ML estimates for real and hypothetical materials (not first-principles results):

Calculations on PrScTa$_{2}$TlGe$_{6}$ [P-1] with ML-r2SCAN (remark: 4f levels left out) yield an estimated bandgap of 0.00 eV. With ML-r²SCAN+U, we obtain for TiAsO$_{4}$ [Cm] (remark: without LO-TO splitting) a top zone-centre optical mode of 930 cm^-1. Calculations on BaCaTaN3 [Cmcm] (temperature: 300) with ML-r2SCAN yield a r2SCAN-BTE orientationally averaged lattice thermal conductivity at 300 K in the isotopically pure limit of 5.6 W/m-K. With ML-HSE06, we obtain for TmN [Fm-3m] (remark: 4f levels left out) an estimated bandgap of 0.95 eV. With ML-r²SCAN+rVV10, we obtain for the (0 0 1) Eu$_{3}$IrC$_{4}$ surface [C2/m] a surface energy per unit area of 0.97 J/m^2. With ML-HSE06, we obtain for CdZn$_{2}$Ge$_{3}$As$_{2}$P$_{4}$ [Fdd2] an estimated bandgap of 1.52 eV. Calculations on interstitial H in TaVO5 [P21/c] with ML-r²SCAN with HSE06 band edges (remark: further charges may be stable) yield a (+/0) defect level above the top of the valence band of 3.22 eV. Calculations on a Li atom occupying a Hg lattice site in Cu$_{6}$Hg$_{3}$Ge$_{4}$O$_{12}$ [R3] (growth conditions most conducive to defect formation) with ML-r²SCAN with HSE06 band edges (remark: further charges may be stable) yield a formation energy ΔE$_{f}$ with the Fermi level at the center of the bandgap of 0.72 eV. Calculations on Ba$_{2}$ErSbS$_{2}$ [Pnma] with ML-HSE06 yield a formation energy per atom of -1.93 eV atom⁻¹. With ML-GW (G0W0@r²SCAN), we obtain for Sb$_{2}$O$_{2}$S [C2] an estimated bandgap of 3.04 eV. With ML-r²SCAN+D3, we obtain for melt-quenched amorphous Te$_{45}$Se$_{30}$Si$_{20}$Ge$_{5}$ (remark: a learned potential made the glass) an estimated band gap excluding tail states of 1.37 eV. Calculations on CeUS4 [I41/amd] with ML-r2SCAN yield a formation energy per atom of -2.02 eV atom⁻¹.